Estimates for ideal, clean interfaces

With surrogate r2SCAN+rVV10, we obtain for Pm-3n Cr3Si(100) on I4/mmm TaNi2(001) a separation work of 5.1 J/m².

With surrogate r2SCAN+rVV10, we obtain for a Ti (10-11)/LaRhO3 (110) junction (remark: this method failed a lab check: work of separation) a separation work of 5.6 J/m².

Calculations on Ag (111) in contact with orthorhombic perovskite-type LaInO3 (100) with surrogate r2SCAN+rVV10 (remark: this method failed a lab check: a work of adhesion's change between two substrates) yield an ideal work of separation (W_sep) of 0.9 J/m².

With surrogate r2SCAN+rVV10, we obtain for an YGa2 (10-11)/TmOI (001) junction (remark: this method failed a lab check: work of separation) a separation work of 0.5 J/m².

Calculations on I41md NbAs(101) on Fm-3m Th(111) with surrogate r2SCAN+rVV10 yield a separation work of 3.1 J/m².

With surrogate r2SCAN+rVV10, we obtain for a Cu (100)/PbTe (110) junction (remark: this method failed a lab check: work of separation) a separation work of 1.3 J/m².

With surrogate r2SCAN+rVV10, we obtain for Fm-3m Th(100) on P4/nmm HfSiS(001) a separation work of 2 J/m².

With surrogate r2SCAN+rVV10, we obtain for a cubic CsPbBr3 (110)/InP (110) junction a separation work of 0.5 J/m².

With surrogate r2SCAN+rVV10, we obtain for a GaAs (111)A/BaCl2 (001) junction a separation work of 0.4 J/m².

Calculations on I4/mcm Hf2Si(211) on P-6m2 InSe(0001) with surrogate r2SCAN+rVV10 (remark: this method failed a lab check: work of separation) yield a separation work of 1.4 J/m².

Calculations on a NdZn (110)/YRh2 (110) junction with surrogate r2SCAN+rVV10 yield a separation work of 3.3 J/m².

With surrogate r2SCAN+rVV10, we obtain for CuZn (110) in contact with FeB-type TiSi (001) (remark: this method has passed no lab check, and failed one on pairs that react) an ideal work of separation (W_sep) of 2.7 J/m².

Calculations on a monoclinic MoO2 (10-1)/Pd3Sn (111) junction with surrogate r2SCAN+rVV10 yield a separation work of 1.2 J/m².

Calculations on R-3 Mo3Te4(10-11) on P63/mmc Zn(10-10) with surrogate r2SCAN+rVV10 yield a separation work of 0.8 J/m².

Calculations on Fm-3m ScSb(100) on P41212 TeO2(101) with surrogate r2SCAN+rVV10 (remark: this method failed a lab check: work of separation) yield a separation work of 1.1 J/m².

Calculations on a PrCd (111)/Si2N2O (110) junction with surrogate r2SCAN+rVV10 (remark: this method failed a lab check: work of separation) yield a separation work of 2.4 J/m².